Surrogate-model predictions

{"formula": "Si2N2O", "sg": "Cmc21", "case": "Mo atom occupying a Si site paired with interstitial Cl", "xc": "surrogate HSE06", "complex binding energy for total charge +3 [eV]": -1.05}
{"formula": "HfO2", "sg": "Pca21", "case": "interstitial Li beside an Y atom occupying a Hf site", "xc": "ML-HSE06", "binding energy associated with Y_Hf(0) + Li_i(+1) → Y_Hf–Li_i(+1) [eV]": 0.14}
{"formula": "theta-Al2O3", "case": "Hf on the Al site paired with a Li interstitial", "xc": "surrogate HSE06", "binding energy (positive if they attract) (Fermi level at the conduction band's bottom) [eV]": 0.8}
{"formula": "wurtzite AlN", "sg": "P63mc", "case": "Sr occupying one Al site as a nearest neighbour of N at an interstitial site", "xc": "ML-estimated HSE06", "binding energy (Fermi level at the valence band's top) [eV]": 0.87}
{"formula": "wurtzite GaN", "case": "interstitial Ga atom next to one C atom in place of a host Ga atom", "xc": "ML-predicted HSE06", "Fermi-level-dependent binding energy at the conduction band's bottom [eV]": 4.29}
{"formula": "3C-GaP", "case": "interstitial N adjacent to interstitial vanadium", "xc": "estimated HSE06", "complex binding energy (energy released on pairing) for Nᵢ[1−] + vanadiumᵢ[1+] ⇌ (Nᵢ–vanadiumᵢ)[0] [eV]": 1.68}
{"formula": "ZnTe", "sg": "F-43m", "case": "Cu on Zn's site next to P on Te's site", "xc": "ML-HSE06", "energy lowering upon pairing, Cu_Zn(-1) + P_Te(-1) → Cu_Zn–P_Te(-2) [eV]": -0.39}
{"formula": "silicon", "case": "complex of one K atom in an interstitial position and the Fe_i defect at nearest-neighbour separation", "xc": "ML-predicted HSE06", "binding energy (positive if they attract) (Fe_i(0) + K_i(+1) → Fe_i–K_i(+1)) [eV]": 0.19}
{"formula": "rock-salt MgO", "case": "S_O-Y_Mg complex", "xc": "surrogate HSE06", "binding energy for S_O(+2) + Y_Mg(+1) → S_O–Y_Mg(+3) [eV]": -0.72}
{"formula": "zinc-blende GaAs", "case": "substitutional Si on the Ga sublattice paired with interstitial Cu", "xc": "ML-HSE06", "defect-pair binding energy for Si_Ga(+1) + Cu_i(+1) → Si_Ga–Cu_i(+2) [eV]": -0.24}
{"formula": "CuAu-I ordered InGaAs2", "case": "one O atom in an interstitial position adjacent to substitutional Cl on the As site, an ordered alloy", "xc": "surrogate HSE06", "binding energy (positive if they attract) (Fermi level at the valence band's top) [eV]": 0.34}
{"formula": "zinc-blende BN", "case": "Cl in place of one N atom paired with substitutional Mo on the B sublattice", "xc": "ML-estimated HSE06", "reaction energy gain for Cl_N(+2) + Mo_B(+3) → Cl_N–Mo_B(+5) [eV]": -3.15}
{"formula": "hexagonal La2O3", "case": "V_La-Li_i pair", "xc": "ML-estimated HSE06", "binding energy (positive if they attract) (v_La(-1) + Li_i(+1) → v_La–Li_i(0)) [eV]": 1.49}
{"formula": "4H-SiC", "case": "In on Si's site next to interstitial F", "xc": "surrogate HSE06", "binding energy (positive if they attract) (between neutral defects) [eV]": 2.24}
{"formula": "tetragonal SrTiO3", "sg": "I4/mcm", "case": "Sc on Sr's site next to Sn on Sr's site", "xc": "ML-HSE06", "binding energy (positive if they attract) (Sc_Sr(+1) + Sn_Sr(0) → Sc_Sr–Sn_Sr(+1)) [eV]": 0.04}
{"formula": "zinc-blende InP", "case": "nearest-neighbor pair of an oxygen atom at an interstitial site and zirconium at an indium site", "xc": "ML-estimated HSE06", "binding energy (positive if they attract) (Fermi level at the valence band's top) [eV]": 0.39}
{"formula": "cubic Sc2O3", "sg": "Ia-3", "case": "substitutional chlorine on the oxygen sublattice next to chlorine replacing an oxygen atom", "xc": "surrogate HSE06", "energy gain upon Cl_O(+1) + Cl_O(+1) → Cl_O–Cl_O(+2) [eV]": 0.14}
{"formula": "α-quartz SiO2", "case": "complex of a Mg_Si substitution and substitutional yttrium on the silicon sublattice", "xc": "surrogate HSE06", "binding energy of the complex formed via Mg_Si(-1) + Y_Si(-1) → Mg_Si–Y_Si(-2) [eV]": 0.15}
{"formula": "Hf0.5Zr0.5O2 in hafnia's polar orthorhombic form, with Hf and Zr in alternate (001) planes", "case": "C_i defect adjacent to a single Si atom replacing Hf", "xc": "surrogate HSE06", "binding energy of the 0 complex [eV]": 1.88}
{"formula": "β-Ga2O3", "case": "single P atom replacing O adjacent to Zn substituting for Ga", "xc": "ML-estimated HSE06", "binding energy at E_F = the host's own trapped hole's level [eV]": 3.56}
{"formula": "alpha-SnO", "sg": "P4/nmm", "case": "nearest-neighbor pair of Na on the Sn site and Mg replacing a Sn atom", "xc": "estimated HSE06", "binding energy (positive if they attract) (Fermi level at mid-gap) [eV]": 0.15}
{"formula": "β-Si3N4", "case": "1NN complex of the Li_Si substitutional defect with Li occupying one Si site", "xc": "estimated HSE06", "binding energy (positive if they attract) (Li_Si(-1) + Li_Si(-1) → Li_Si–Li_Si(-2)) [eV]": 1.13}
{"formula": "α-quartz GeO2", "case": "nearest-neighbour configuration of the Cl-on-O substitution and one P atom in place of a host Ge atom", "xc": "ML-estimated HSE06", "binding energy in the neutral charge state [eV]": 1.79}
{"formula": "C", "sg": "Fd-3m", "case": "Au substituting for C with substitutional W on the C site as its nearest neighbour", "xc": "ML-HSE06", "binding energy (positive if they attract) (Au_C(-1) + W_C(+1) → Au_C–W_C(0)) [eV]": 5.49}